Estimated by a model fitted to DFT

{"formula": "zinc-blende GaAs", "sg": "F-43m", "case": "complex of substitutional P on the As site and a single Lu atom replacing Ga at nearest-neighbour separation", "xc": "ML-HSE06", "binding energy (Fermi level at the valence band's top) [eV]": 0.12}
{"formula": "α-Al2O3", "case": "Fe substituting for Al directly beside a single Cl atom replacing O", "xc": "ML-estimated HSE06", "fixed-charge binding energy for Cl_O(+1) + Fe_Al(-2) → Cl_O–Fe_Al(-1) [eV]": 1.75}
{"formula": "SiC", "case": "Hf atom at an interstitial site in charge state +1, 4H", "xc": "surrogate HSE06", "migration enthalpy [eV]": 2.23}
{"formula": "HfZrO4", "sg": "Pc", "case": "nearest-neighbour pair of the Si_O substitutional defect and interstitial O, an ordered alloy", "xc": "surrogate HSE06", "remark": "shallow levels aren't counted", "-2/-4 charge-state transition energy above the VBM [eV]": 3.97}
{"formula": "zircon, ZrSiO4", "case": "complex of niobium substituting for silicon and a beryllium atom at an interstitial site", "xc": "ML-HSE06", "pair binding energy at total charge +3 [eV]": -0.53}
{"formula": "wurtzite AlN", "case": "1NN complex of the Si_Al substitutional defect with Mn on the Al sublattice", "xc": "ML-predicted HSE06", "binding energy for Mn_Al(+2) + Si_Al(+1) → Mn_Al–Si_Al(+3) [eV]": -1.09}
{"formula": "anatase TiO2", "sg": "I41/amd", "case": "nearest-neighbour configuration of a vacancy on the O sublattice and Be occupying one Ti site", "xc": "ML-estimated HSE06", "remark": "shallow levels aren't counted", "(+2/0) level measured from the valence band maximum [eV]": 1.12}
{"formula": "BAs", "case": "interstitially diffusing Ni in charge state +2, zinc-blende", "xc": "ML-r2SCAN", "migration barrier [eV]": 1.72}
{"formula": "AlAs", "sg": "F-43m", "case": "vanadium migration by the interstitial mechanism, zinc-blende, charge 0", "xc": "ML-predicted DFT-HSE06", "migration barrier [eV]": 1.48}
{"formula": "germanium", "case": "Se_Ge–V_Ge complex in charge state -2", "xc": "ML-HSE06", "migration barrier [eV]": 1.3}
{"formula": "alpha-quartz SiO2", "sg": "P3221", "case": "C on the O sublattice directly beside an interstitial N atom", "xc": "estimated HSE06", "remark": "shallow levels aren't counted", "transition level above valence band (+3/+2) [eV]": 0.5}
{"formula": "tetragonal SrTiO3", "case": "nearest-neighbor pair of substitutional S on the O sublattice and a P_O substitution", "xc": "ML-estimated HSE06", "energy gain upon P_O(+5) + S_O(+2) → P_O–S_O(+7) [eV]": 0.26}
{"formula": "HfSiO4", "sg": "I41/amd", "case": "single Hf vacancy and the Mg_Si substitutional defect on neighbouring sites", "xc": "estimated HSE06", "remark": "shallow levels aren't counted", "transition level above valence band (-4/-6) [eV]": 3.13}
{"formula": "silicon", "case": "Fe_i-N_i pair", "xc": "ML-predicted HSE06", "pair binding energy (Fe_i(+1) + N_i(0) → Fe_i–N_i(+1)) [eV]": 1.27}
{"formula": "β-Ga2O3", "case": "+2 state of Hf atom at an interstitial site", "xc": "ML-predicted HSE06", "hopping barrier for long-range diffusion [eV]": 2.11}
{"formula": "HfO2", "sg": "Pca21", "case": "+3 state of I_O–V_O pair, polar orthorhombic", "xc": "ML-estimated r2SCAN", "migration barrier [eV]": 2.13}
{"formula": "ZnO", "sg": "P63mc", "case": "interstitial Ge atom carrying total charge 0, wurtzite", "xc": "ML-r2SCAN", "migration barrier [eV]": 0.8}
{"formula": "wurtzite GaN", "case": "nearest-neighbor pair of Ta on the Ga site and O replacing a N atom", "xc": "estimated HSE06", "remark": "shallow levels aren't counted", "ε(+3/+2) − E_V [eV]": 1.74}
{"formula": "sphalerite ZnSe", "case": "N_Se-W_Zn complex", "xc": "estimated HSE06", "binding energy (positive if they attract) (Fermi level at the valence band's top) [eV]": 1.4}
{"formula": "rhombohedral LaAlO3", "sg": "R-3c", "case": "Se_O substitution next to titanium substituting for lanthanum", "xc": "surrogate HSE06", "remark": "shallow levels aren't counted", "+1/0 ionization level above the VBM [eV]": 3.26}
{"formula": "β-Si3N4", "sg": "P63/m", "case": "Se_N-Sn_Si complex", "xc": "ML-HSE06", "charge-neutral pair binding energy [eV]": 0.82}
{"formula": "zinc-blende GaP", "sg": "F-43m", "case": "Br on P's site next to interstitial C", "xc": "ML-estimated HSE06", "remark": "shallow levels aren't counted", "transition level above valence band (0/-1) [eV]": 2.2}
{"formula": "monoclinic ZrO2", "sg": "P21/c", "case": "Sr on Zr's site next to a vacancy of Zr", "xc": "ML-estimated HSE06", "remark": "shallow levels aren't counted", "transition level above valence band (0/-2) [eV]": 1.56}
{"formula": "hexagonal La2O3", "sg": "P-3m1", "case": "F on O's site next to S on O's site", "xc": "ML-HSE06", "remark": "shallow levels aren't counted", "(+5/+3) level measured from the valence band maximum [eV]": 1.3}